Learned estimates of DFT results for possibly hypothetical materials.

compound; space group; system; functional; remark; result
Bi(0001) on CdF2(111); -; -; ML-r²SCAN+rVV10 with HSE06 band edges; -; electron barrier 0.5 eV
film of tetragonal Nb5Si3(110) on pyrochlore Ca2Ta2O7(100); -; -; ML-r²SCAN+rVV10; this method failed a lab check; work of separation 2.0 J/m²
potassium pentachloronitrosylruthenate(II) (K2RuONCl5); Pnma; -; ML-DFT (r2SCAN); -; predicted band gap 2.3 eV
Mg3NiC4O12; R-3; -; ML-hybrid DFT (HSE06); -; predicted band gap 5.6 eV
Y6Zr3In3Ir5Rh; Cmmm; -; ML-DFT (r2SCAN); -; bulk modulus 107 GPa
NaCdInF6(101) surface; Pnma; -; ML-DFT (r2SCAN); -; ionization energy 8.4 eV
Mg4NiGa12; Im-3m; -; ML-DFT (r2SCAN); -; shear modulus 23 GPa
barium monoaluminate (BaAl2O4); P3; -; ML-DFT (r2SCAN); -; predicted band gap 4.8 eV
CaYRh2; P4/mmm; -; ML-DFT (r2SCAN); -; predicted band gap 0.0 eV
Ca2Ag3In4Si; P-4m2; -; ML-DFT (r2SCAN); -; formation energy -0.3 eV/atom
HgxMg1−xTe (x = 0.125)/Cd0.1875Mg0.8125Se0.1875Te0.8125 heterojunction, strained to Cd0.0625Mg0.9375Te (001); -; -; ML-HSE06 + spin-orbit coupling; this method failed a lab check; hole barrier from the first layer into the second 0.1 eV
AlV8Zn2Mo4C6; C222; neutral zinc vacancy defect, Zn-rich conditions; ML-DFT (r2SCAN); -; formation energy 1.8 eV
MnIn3Sb2Te2; P-4m2; -; ML-hybrid DFT (HSE06); -; electronic permittivity 10
aluminum arsenide (AlAs); P63mc; (11-20) facet, from the bulk band edges; ML-hybrid DFT (HSE06); -; ionization energy 5.7 eV
BaCd3Al2Ti2O10F2; C2; -; ML-hybrid DFT (HSE06); -; predicted band gap 4.3 eV
Ba2NiPdZn6(100) surface; Fm-3m; -; ML-DFT (r2SCAN); -; work function 3.0 eV
Y2Pt2Sn; P4/mbm; -; ML-DFT (r2SCAN); -; bulk modulus 110 GPa
film of tetragonal W5Si3(101) on cubic PbS(111), coincidence cell 4; -; -; ML-r²SCAN+rVV10 with HSE06 band edges; this method failed a lab check; electron barrier -0.2 eV
Cd2SnSiAs4; I-4; -; ML-DFT (r2SCAN); -; hole mass 0.4 m_e
NaTa0.25Sb0.75O3/KNbO3 on La0.5Bi0.5Al0.5Sc0.5O3(001); -; -; an ML model of a dielectric-dependent hybrid + spin-orbit coupling; this method failed a lab check; hole barrier from the first layer into the second -0.7 eV
ML ZrS3 on a Mo(110) electrode; -; -; ML-r²SCAN+rVV10; -; unrelaxed work of separation 5.0 J/m²
potassium hexabromoplatinate (K2PtBr6); Fm-3m; -; ML-r²SCAN+rVV10; -; mean electron effective mass 0.5 m_e
Zr-doped Al at 900 K; -; -; ML-DFT (r2SCAN); -; free energy of segregation to grain boundaries -0.4 eV
GaSi2O4; I41/amd; -; ML-r²SCAN+U; -; formation energy -2.4 eV/atom